glassy SiBAlOx (Si:B:Al = 65:22:13) / ML-r2SCAN meta-GGA (remark: a learned potential made the glass) / static dielectric constant 3.97
WNi4 on 6H-SiC (0001) / ML-r2SCAN with HSE06 band edges (remark: this method failed a lab check) / electron barrier 1.29 eV
KPuO2(AsO4) in #2, Pu_K + K_Pu antisite pair, charge: 0 / ML-r2SCAN meta-GGA / energy to exchange two nearby atoms 3.54 eV
orthorhombic CdP2 (100)/cubic TmNiSb (110) heterojunction / ML-r2SCAN+rVV10 with HSE06 band edges (remark: 4f levels left out) / valence offset (film less substrate) -1.04 eV